Estimated by a model fitted to DFT

When the rhombohedral KSmS2(0001)/post-perovskite CaPtO3(010) interface is calculated with ML-predicted r2SCAN+rVV10, the work of separation is 1.6 J m-2.
When the cubic iridium(111)/orthorhombic molybdenum trioxide (100) interface is calculated with ML-predicted r2SCAN+rVV10 (remark: this method failed a lab check: work of separation), the work of separation is 1.1 J m-2.
When Pm-3m TmAu(111) on P63/mmc Zr2InN(0001) is calculated with ML-predicted r2SCAN+rVV10, the work of separation is 2.8 J m-2.
When the hexagonal tungsten carbide (10-10)/tetragonal nickel fluoride (100) interface is calculated with ML-predicted r2SCAN+rVV10 (remark: this method failed a lab check: work of separation), the work of separation is 0.7 J m-2.
When P21/m Ir4Si5(001) on P-62m Pd2Si(11-21) is calculated with ML-predicted r2SCAN+rVV10, the work of separation is 2.9 J m-2.
We ran ML-predicted r2SCAN+rVV10 on the rhombohedral alumina(01-12)/tetragonal Ba2HfS4(001) interface and found that its work of separation is 1.1 J m-2.
When the tetragonal chromium dioxide (110)/hexagonal chromium disilicide (10-10) interface is calculated with ML-predicted r2SCAN+rVV10 (remark: this method failed a lab check: work of separation), the work of separation is 3 J m-2.
We ran ML-predicted r2SCAN+rVV10 on the fcc gold(111)/rock-salt neodymium nitride (100) interface (remark: this method failed a lab check: work of separation) and found that its work of separation is 1.7 J m-2.